Surrogate-model predictions

Within ML-predicted r2SCAN, Cd_Al with a neighbouring V_Al with charge -4 in Al2O3 [R-3c] (corundum) is found to have a kinetic barrier to long-range diffusion of 2.48 eV.